These calculated values have been blurred a little, so none is exact

c-BAs, (Be_B–Be_B) defect complex; approximate HSE06; binding energy (positive if they attract) (between neutral defects): 0.57 eV
Si, (Te_Si–Pt_Si) defect complex; approximate HSE06; binding energy (positive if they attract) (Pt_Si(0) + Te_Si(+2) → Pt_Si–Te_Si(+2)): 0.37 eV
ferroelectric orthorhombic HfO2, (V_O–Ti_Hf) defect complex; approximate HSE06; binding energy (positive if they attract) (Ti_Hf(-2) + v_O(0) → Ti_Hf–v_O(-2)): 0.41 eV
c-In2O3, (Mg_In–Mg_In) defect complex; approximate HSE06; binding energy (positive if they attract) (Mg_In(0) + Mg_In(0) → Mg_In–Mg_In(0)): 1.28 eV